Learned estimates of DFT results for known or invented materials (not first-principles results):

When amorphous MgGeON (27.8 at.% Mg, 17.8 at.% Ge, 36.5 at.% O and 18 at.% N) is calculated with ML-r2SCAN (remark: a learned potential made the glass), the estimated band gap (tail states included) is 2.67 eV.
When amorphous Te-As-Sb (25 at.% As and 15 at.% Sb, balance Te) is calculated with ML-r2SCAN+D3 (remark: a learned potential made the glass), the estimated bandgap without tail states is 0.95 eV.
When amorphous TaScSiON (13.8 at.% Ta, 11.3 at.% Sc, 11.3 at.% Si, 42.6 at.% O and 21 at.% N) is calculated with ML-r2SCAN (remark: a learned potential made the glass), the estimated band gap (tail states included) is 2.76 eV.
We ran ML-HSE06 on amorphous GeON (33.9 at.% Ge, 62.8 at.% O and 3.3 at.% N) (remark: a learned potential made the glass) and found that its estimated band gap (tail states included) is 4.25 eV.